A fitted model's guesses:

AgCuRhY in #166
functional: ML-r2SCAN meta-GGA
bulk modulus: 114 GPa

SrZn2Al4 in Cmmm, (010) surface
functional: ML-r²SCAN+rVV10
work function: 3.30 eV

NaTaO$_3$/PbSn$_{0.5}$Ti$_{0.5}$O$_3$, (001) orientation, at the in-plane lattice constant of LaScO$_3$
functional: an ML model of a dielectric-dependent hybrid+SOC
remark: this method failed a lab check
electron barrier from the first layer into the second: 0.02 eV

FSeTlZn in #160, H interstitial defect
functional: an ML model of the study of a defect (r²SCAN+rVV10, against HSE06's band edges)
remark: further charges may be stable
defect's formation energy in mid-gap, under the growth that favours it: 1.43 eV

amorphous SiO$_2$/HfO$_2$ with a mixed-oxide dipole layer (75% Ti, 25% Ba)
functional: ML-r2SCAN meta-GGA
remark: a learned potential made the glass; this method failed a lab check; the HfO2 is largely crystalline
threshold shift: -0.495 V

Ca$_6$OSi$_2$ in #14
functional: ML-r2SCAN meta-GGA
formation energy: -1.02 eV/atom

O$_6$TiWZn in #36
functional: ML-r2SCAN meta-GGA
electron effective mass: 1.88 m_e

amorphous 29.8Al$_2$O$_3$–47.3SiO$_2$–22.9Y$_2$O$_3$ (mol%)
functional: ML-r²SCAN with HSE06's shift
remark: a learned potential made the glass; this method failed a lab check
estimated Tauc gap: 6.22 eV

Mo$_3$Ga gate on a-HfO$_2$, interfacial oxygen 4.5 nm⁻²
functional: ML-r2SCAN meta-GGA
remark: a learned potential made the glass; this method failed a lab check
effective work function: 4.44 eV

GeSi in #4, native Ge interstitial
functional: ML-r²SCAN with HSE06 band edges
remark: further charges may be stable
transition level above valence band (+1/0): 0.50 eV

amorphous Hf$_{0.82}$Zr$_{0.1}$La$_{0.08}$O$_{0.388}$N$_{1.048}$
functional: ML-r²SCAN+rVV10
remark: a learned potential made the glass
formation energy: -2.27 eV/atom

amorphous Ge$_{20}$Te$_{23}$Se$_{57}$
functional: an ML model of a learned potential
density: 4.40 g/cm³